Surrogate-model predictions

estimated HSE06 gives the Cl–vacancy pair moving on the Si sublattice in SiC (space group F-43m) (3C, singly negative) a migration barrier of 4.85 eV.